{"compound": "orthorhombic Ca3Mg3Zn8", "space_group": "Immm, #71", "method": "ML-r2SCAN", "hyperbolic bandwidth [eV]": 0.00}
{"compound": "tetragonal ScZr2Cu2", "space_group": "I4/mmm, #139", "method": "ML-r2SCAN", "hyperbolic bandwidth [eV]": 0.00}
{"compound": "tetragonal HfZrTiIn", "space_group": "P4mm, #99", "method": "ML-r2SCAN", "hyperbolic bandwidth [eV]": 0.00}
{"compound": "orthorhombic Nb21InSn7B8", "space_group": "Cmcm, #63", "method": "ML-r2SCAN", "hyperbolic bandwidth [eV]": 0.00}